Estimates, from a fitted model

For each compound: ML-estimated band gap [eV]; ML-estimated thermal conductivity [W/(m K)]; ML-estimated formation enthalpy [eV/at.]; ML-estimated melting point [kelvins]
KSc7SnSb4Te18: 0.45 0.73 -0.87 1220
Ba2Te0.02Re2S6.98: 1.1 1.21 -1.21 1411
Al0.1Ga0.9N: 3.5 32.0 -0.81 2146
NdRuO3: 0.36 3.38 -2.46 1947
Ba3(AsS4)2: 2.4 1.22 -1.32 1288
W0.8Sb0.2O3 (P6/mmm, no. 191): 3.1 4.49 -2.07 1391
Al3SmSe6: 2.3 0.84 -1.37 1410
BaCu1.8K0.2SnS4: 2.0 0.86 -1.00 1190